Estimated by a model fitted to DFT

ML-predicted hybrid DFT (HSE06) gives C on In's site next to N on O's site in bixbyite In2O3 (Ia-3) (remark: shallow levels aren't counted) a transition level above valence band (+5/+4) of 0.45 eV.
ML-estimated hybrid DFT (HSE06) predicts that the Ta_Hf–P_O pair in monoclinic HfO2 (remark: shallow levels aren't counted) has a transition level above valence band (+2/0) of 2.17 eV.
surrogate hybrid DFT (HSE06) gives the F_i–Mg_Al pair in sapphire (Al2O3) a binding energy (positive if they attract) (Fermi level at the conduction band's bottom) of -0.1 eV.
ML-hybrid DFT (HSE06) gives the W_Zr–Be_Zr pair in ordered Hf0.5Zr0.5O2 (Pc, no. 7) (an ordered alloy) a binding energy (positive if they attract) (Be_Zr(0) + W_Zr(+2) → Be_Zr–W_Zr(+2)) of 0.58 eV.